Estimates, from a fitted model

For each compound: ML-estimated band gap [electron volts]; ML-estimated Young's modulus [gigapascals]; ML-estimated compression modulus [GPa]; ML-estimated formation energy [eV/atom]; ML-estimated Debye temperature [K]
Br₅Cs₃Pd: 1.80 13.1 11 -1.54 109
Ni₁.₂Sr₀.₈CrO₄: 1.05 143 110 -2.13 433
Ga₂S₂Se₂Zn (R-3m, no. 166): 2.65 65 47 -0.91 266
BaBrCuSe: 2.72 48.6 39 -1.58 199
Ca1.6Cd0.4CuO2Cl2: 1.99 76 56 -2.18 310
Ba₃Si₀.₈Ge₀.₂S₅: 3.36 54 43 -1.98 242
Ga₁.₇₃Sb₀.₂₇Te₀.₁₅: 0.73 71 51 -0.11 231
Cd2GaAgTe4: 1.17 42.5 40 -0.39 168